Surrogate-model predictions

rutile GeO2, complex of a N_O substitution and interstitial chlorine / surrogate HSE06 (remark: shallow levels aren't counted) / ε(+2/+1) − E_V: 0.7 eV
crystalline InGaZnO4, with Ga and Zn ordered in rows, Al on Zn's site next to B on Ga's site / ML-estimated HSE06 / energy released by the reaction Al_Zn(+1) + B_Ga(0) → Al_Zn–B_Ga(+1): 0.1 eV
zinc-blende ZnS, 1NN complex of interstitial K with the Cr interstitial / estimated HSE06 / stabilization energy of the pair in Cr_i(0) + K_i(+1) → Cr_i–K_i(+1): 0.36 eV
Hf0.5Zr0.5O2 in hafnia's polar orthorhombic form, with Hf and Zr in alternate (001) planes, Zn_Hf-V_Hf complex / surrogate HSE06 / energy lowering upon pairing, Zn_Hf(-2) + v_Hf(-4) → Zn_Hf–v_Hf(-6): -0.77 eV
zinc-blende AlAs [F-43m], one Ti atom in place of a host Al atom and In substituting for Al on neighbouring sites / ML-HSE06 (remark: shallow levels aren't counted) / transition level below conduction band (+1/0): 1.07 eV
ferroelectric orthorhombic HfO2, complex of a vacancy left by a missing Hf atom and the Lu-on-Hf substitution at nearest-neighbour separation / ML-predicted HSE06 (remark: shallow levels aren't counted) / -3/-5 level, VBM-referenced: 2.18 eV
CuAu-I ordered InGaAs2 [P-4m2], Si atom occupying a Ga site paired with Zn on the Ga site, an ordered alloy / estimated HSE06 / neutral binding energy: 0.92 eV
wurtzite GaN, Mo on the Ga sublattice and an interstitial Be atom on neighbouring sites / ML-HSE06 / binding energy with pair and constituents neutral: 1.09 eV
ZnTe [F-43m], interstitial Fe atom carrying total charge +3, zinc-blende / estimated r2SCAN / rate-limiting migration barrier: 0.76 eV
4H-SiC, Mo_C + V_C complex [-2] / estimated HSE06 / kinetic barrier to long-range diffusion: 4.27 eV
zinc-blende GaAs [F-43m], Ga vacancy next to an extra, interstitial Fe atom / ML-estimated HSE06 / binding energy (positive if they attract) (v_Ga(-2) + Fe_i(+1) → v_Ga–Fe_i(-1)): 1.58 eV
Si3N4, +3 state of interstitial B atoms, β-phase / ML-predicted r2SCAN / kinetic barrier to long-range diffusion: 0.56 eV
silicon, nearest-neighbour pair of substitutional Zn on the Si site and Mn at an interstitial site / ML-predicted HSE06 / E_B (neutral): 2.65 eV
diamond, Fe_int^+1 / estimated HSE06 / kinetic barrier to long-range diffusion: 1.23 eV
zircon-type ZrSiO4, Be on Si's site next to C on O's site / surrogate HSE06 (remark: shallow levels aren't counted) / transition level above valence band (+4/+3): 2.01 eV
Cu2O, Br atom at an interstitial site carrying total charge +3, cuprite / ML-estimated r2SCAN / energy barrier for diffusion (excluding formation): 1.05 eV